Estimated by a model fitted to DFT

* quartz-type GeO2, substitutional tellurium on the oxygen sublattice next to a Na_i interstitial: ML-HSE06 binding energy (positive if they attract) (Te_O(+2) + Na_i(+1) → Te_O–Na_i(+3)) -0.63 eV
* 4H-SiC in P63mc, Pd on Si's site next to Te on C's site: ML-estimated HSE06 binding energy at E_F = the valence band's top 0.55 eV
* cubic diamond (C), 1NN complex of interstitial Cl with the Na interstitial: ML-HSE06 complex binding energy, Cl_i(0) + Na_i(+1) → Cl_i–Na_i(+1) 0.97 eV
* zinc-blende InP, Cl interstitial and N at a site normally held by P side by side: surrogate HSE06 binding energy for N_P(0) + Cl_i(-1) → N_P–Cl_i(-1) 0.51 eV
* zinc-blende GaP, cadmium substituting for gallium beside a calcium atom occupying a gallium site: surrogate HSE06 fixed-charge binding energy for Ca_Ga(-1) + Cd_Ga(-1) → Ca_Ga–Cd_Ga(-2) -0.38 eV
* hexagonal La2O3, Nb at a site normally held by La next to a vacancy left by a missing O atom: ML-estimated HSE06 defect-pair binding energy for Nb_La(-2) + v_O(0) → Nb_La–v_O(-2) 0.81 eV
* β-Si3N4 in P63/m, niobium replacing a silicon atom paired with a nitrogen interstitial: surrogate HSE06 binding energy of the pair in charge state -1 1.9 eV
* diamond cubic Si in Fd-3m, Ag occupying one Si site with a single Co interstitial as its nearest neighbour: surrogate HSE06 binding energy of the pair in charge state 0 1.1 eV
* rhombohedral perovskite LaAlO3, single Li interstitial with one C atom in place of a host O atom as its nearest neighbour: surrogate HSE06 stabilization energy of the pair in C_O(-2) + Li_i(+1) → C_O–Li_i(-1) 0.76 eV
* wurtzite GaN, Y_Ga substitutional defect and one Be atom in place of a host Ga atom side by side: ML-HSE06 binding energy at E_F = the valence band's top 0.36 eV
* monoclinic HfO2 in P21/c, Co at an interstitial site and La on the Hf sublattice side by side: estimated HSE06 binding energy with pair and constituents neutral 3.87 eV
* sinoite (Si2N2O), pair made of interstitial vanadium and interstitial Li: ML-estimated DFT-HSE06 binding energy (positive if they attract) (Li_i(+1) + vanadium_i(-1) → Li_i–vanadium_i(0)) 2.02 eV
* α-Al2O3, Sn occupying one Al site in the first coordination shell of one K atom in an interstitial position: estimated HSE06 binding energy (positive if they attract) (between neutral defects) 3.21 eV
* α-quartz SiO2, P substituting for Si next to Sc in place of one Si atom: ML-predicted HSE06 stabilization energy of the pair in P_Si(+1) + Sc_Si(-1) → P_Si–Sc_Si(0) 1.51 eV
* anatase TiO2 in I41/amd, complex of As at a site normally held by O and Be on the Ti sublattice at nearest-neighbour separation: surrogate HSE06 neutral complex dissociation energy 4.37 eV
* SiGe, ordered as zinc blende (the real alloy is random), carbon substituting for germanium paired with oxygen in place of one silicon atom: ML-predicted HSE06 binding energy (Fermi level at the valence band's top) 0.53 eV
* rutile SnO2, Lu substituting for Sn next to substitutional Nb on the Sn sublattice: ML-predicted HSE06 binding energy (positive if they attract) (Fermi level at the conduction band's bottom) 0.76 eV
* tetragonal SrTiO3 in I4/mcm, complex of substitutional Fe on the Sr sublattice and Y on the Ti site: ML-predicted HSE06 neutral-state association energy 1.45 eV
* h-BN, single Ba atom replacing B next to one Ca atom in place of a host B atom: ML-HSE06 binding energy (positive if they attract) (Ba_B(0) + Ca_B(0) → Ba_B–Ca_B(0)) 2.2 eV
* bulk 2H-MoS2, Ta_Mo-W_Mo pair: ML-HSE06 binding energy when E_F lies at the valence band's top -0.13 eV
* monoclinic ZrO2 in P21/c, Ta on Zr's site next to W on Zr's site: ML-estimated HSE06 binding energy (positive if they attract) (Fermi level at the host's own trapped hole's level) -0.18 eV
* HfZrO4 in Pc, 1NN complex of an extra Cr atom between lattice sites with one P atom in place of a host Zr atom, an ordered alloy: ML-HSE06 binding energy (positive if they attract) (P_Zr(+1) + Cr_i(0) → P_Zr–Cr_i(+1)) 1.32 eV
* germanium, Lu-on-Ge substitution directly beside a single Sn atom replacing Ge: surrogate HSE06 binding energy of the neutral pair -0.05 eV
* wurtzite AlN in P63mc, nearest-neighbour configuration of one Fe atom in place of a host Al atom and the P_Al substitutional defect: ML-estimated HSE06 binding energy for E_F pinned at the conduction band's bottom -0.13 eV